According to ML-r2SCAN, Ti4Cr2P2Ge3 (space group Ibam) has a size of the spin polarisation at Fermi level of 0.4 %.